A fitted model's guesses for real and hypothetical materials (not simulated directly)

ML-r2SCAN+rVV10 run on monolayer WSSe (S side down)/Ni (111) finished: unrelaxed work of separation = 1.26 J/m²
ML-r2SCAN+rVV10 run on Bi2MnSe4 in R3m, (11-20) surface finished: surface energy = 0.67 J/m2
ML-RPBE run on NbAl2V2Mo in P31m, trigonal, (0001)-oriented surface finished: adsorption energy of CO by RPBE = -2.02 eV
ML-HSE06 run on amorphous Ge74La26 oxynitride with 38% N (remark: a learned potential made the glass) finished: estimated gap with tail states = 3.71 eV
ML-r2SCAN run on solid solution of nitrogen in iridium at a temperature of 650 K finished: free energy of segregation to grain boundaries = -1.15 eV
ML-r2SCAN run on LaBS3O12 in C2/c, monoclinic finished: hole mass = 16.8 m_e
ML-r2SCAN run on BiB3O6 in Cm, monoclinic, B/Bi site exchange, charge: 0 finished: energy to exchange two nearby atoms = 4.57 eV
ML-HSE06 + spin-orbit coupling run on Ge/Si0.71875Ge0.28125 on GaAs0.8125Sb0.1875(110) (remark: this method failed a lab check) finished: hole barrier from the first layer into the second = 0.42 eV
ML-HSE06 run on MgTe2 in Pa-3, cubic, iodine-for-tellurium substitution (remark: further charges may be stable) finished: transition level above valence band (+1/0) = 0.55 eV
ML-r2SCAN+rVV10 with HSE06 band edges run on CuAu (101)/wolframite-structured ZnWO4 (010) finished: electron barrier = 0.89 eV
an ML model of a dielectric-dependent hybrid + spin-orbit coupling run on junction between KSbO3 and PbZrO3 on KNbO3(001) (remark: this method failed a lab check) finished: hole barrier from the first layer into the second = -1.16 eV
ML-r2SCAN run on In2AlP3 in Imm2, orthorhombic, (010)-oriented surface, from the bulk band edges finished: ionization energy = 5.48 eV
ML-r2SCAN+rVV10 with HSE06 band edges run on film of R3m MoS2 (0001) on Pca2_1 CoAsS (120) finished: valence offset (film less substrate) = 0.28 eV
ML-DD-RSH-CAM run on Ba2MgSn2O7 in P-42_1m, tetragonal, nitrogen-for-oxygen substitution (remark: further charges may be stable) finished: transition level above valence band (0/-1) = 3.83 eV
ML-r2SCAN run on non-crystalline aluminum silicon oxynitride (Si/(Al+Si) = 0.24, N/(N+O) = 0.93) (remark: a learned potential made the glass) finished: static dielectric constant = 10.1
ML-r2SCAN run on Al in P6_3/mmc, hexagonal, dilute solid solution of copper finished: heat of solution from its element = -0.01 eV